ML-r²SCAN predicts that Mn3NiAs4 [Pm] has an E_f of -0.3 eV/atom.
ML-r2SCAN+D3 gives Ge0.33Se0.28Te0.24Sb0.15 glass (remark: a learned potential made the glass) a formation energy per atom (ΔEf) of 0.0 eV/atom.
ML-r²SCAN predicts that Na4Cr7MoN12 [F-43m] has an estimated band gap of 0.0 eV.
ML-r2SCAN+rVV10 predicts that monolayer phosphorene on Rh(100) has a rigid work of separation of 4.8 J/m².
ML-r²SCAN predicts that Se solute in Cu at 750 K has a Gibbs energy of GB segregation of -0.8 eV.
ML-r²SCAN gives Zn3Cu on amorphous HfO2 (remark: a learned potential made the glass; this method failed a lab check) a WF_eff of 3.8 eV.
ML-r²SCAN gives Ca4Ta2O9 [P-3c1] an electronic contribution to the dielectric constant from r2SCAN of 3.6.
ML-r2SCAN+rVV10 gives (P2O)(SO2F2)2 [C2] an incompressibility of 11 GPa.
ML-r2SCAN+rVV10 with HSE06 band edges gives the single-layer PdSe2/Cu(110) interface (remark: this method failed a lab check) an n-type SBH of 0.9 eV.
ML-r²SCAN gives the (112) surface of Nb3P2Te5 [P42/mnm] a surface energy per unit area of 0.5 J/m².
ML-r²SCAN gives Cr12In2SnIr3 [P21] an estimated band gap of 0.0 eV.
ML-r²SCAN gives the (001) surface of ScInO3 [C2/c] (from the bulk band edges) an ionization energy of 6.3 eV.
ML-r2SCAN+rVV10 on a learned potential's paths predicts that K migration by the interstitial mechanism in K2AuSb [Cmcm] (charge: 1, path: the easiest) has a barrier height for migration of 0.0 eV.
ML-r2SCAN with HSE06's shift predicts that Si0.67Al0.24B0.09O1.84 glass (remark: a learned potential made the glass; this method failed a lab check) has an estimated optical gap E_opt from Tauc extrapolation of 7.0 eV.
ML-r²SCAN predicts that Mg30Ag10Sn3Au4 [Cmcm] has an unscreened plasma frequency of 3.9 eV.
ML-r2SCAN+D3 gives Te0.79S0.09As0.08Sb0.04 glass (remark: a learned potential made the glass) a formation energy per atom (ΔEf) of 0.1 eV/atom.
ML-RPBE gives the (10-11) surface of Mo3S3Br [R-3] an adsorption energy of OH calculated with the RPBE functional of 0.2 eV.
ML-r²SCAN gives lanthanum aluminum silicon oxynitride glass (La0.46Al0.42Si0.12O0.7N0.573) (remark: a learned potential made the glass) an εs of 19.
ML-r²SCAN gives YMg7Ag5 [Imm2] an E_f of -0.2 eV/atom.
ML-r²SCAN gives the (102) surface of Hf2AgCo [P4/mmm] an E_vac − EF of 4.1 eV.
ML-HSE predicts that CuRbGeS4 [I-4] has a high-frequency dielectric constant ε∞ of 4.9.
ML-r²SCAN gives magnesium silicon oxynitride glass (Mg0.57Si0.43O1.187N0.162) (remark: a learned potential made the glass) an estimated band gap Eg including band-tail states of 3.5 eV.
ML-r2SCAN+rVV10 predicts that monoclinic Co2Al9(001) grown on fcc Al(100) (remark: this method failed a lab check) has a work of separation (WoS) of 2.5 J/m².
ML-HSEsol predicts that AlSi6P [R3m] (remark: without LO-TO splitting) has a maximum zone-center phonon frequency (no LO-TO splitting) of 536 cm^-1.
ML-r2SCAN+U+rVV10 gives CoSe2O6F2 [P-1] (remark: without LO-TO splitting) a maximum zone-center phonon frequency (no LO-TO splitting) of 957 cm^-1.
an ML model of a learned potential gives tantalum silicon yttrium oxynitride glass (Ta0.44Si0.39Y0.17O1.324N0.541) a mass density (ρ) of 5.6 g/cm3.
ML-r2SCAN+rVV10 predicts that TiO(CO3) [Imma] has a hole effective mass mh* of 2.5 m₀.
ML-r2SCAN with HSE06's shift gives Si0.54Y0.29Al0.17O1.77 glass (remark: a learned potential made the glass; this method failed a lab check) an estimated optical gap E_opt from Tauc extrapolation of 6.5 eV.
ML-r2SCAN+rVV10 predicts that C0.86N0.11B0.03 glass (3.233 g/cm3) (remark: a learned potential made the glass) has a formation energy per atom (E_form) of 0.5 eV/atom.
ML-HSE predicts that FeAsF6 [R-3] has an estimated band gap of 3.3 eV.
ML-r2SCAN+U predicts that CaRh2B2O [I4/mmm] has an incompressibility of 184 GPa.
ML-r2SCAN with HSE06's shift predicts that S0.57Te0.29Si0.14 glass (remark: a learned potential made the glass; this method failed a lab check) has an estimated optical gap E_opt from Tauc extrapolation of 1.0 eV.